Estimates, from a fitted model

Columns: ML-estimated band gap [eV]; ML-estimated incompressibility [gigapascals]
Ag₂GeS₂Se₀.₉₉Zn₀.₀₁, 1.72 50
Cs₃Sb₁.₁₆Bi₀.₈₄Cl₉, 2.81 15.1
CsBr₀.₂₅F₀.₇₅, 7.87 22.0
K₂Hg₃S₄, 2.53 26.3
ClH₂(IO₃)₃, 3.50 24.5
Cr₂Eu₂B₂O₁₇, 1.94 33.9
Rb2AgBiI3.8Br2.2 [Fm-3m], 1.98 19.9
Ge₀.₂Te₀.₂₈Pb₀.₈Se₀.₇₂, 0.33 41.7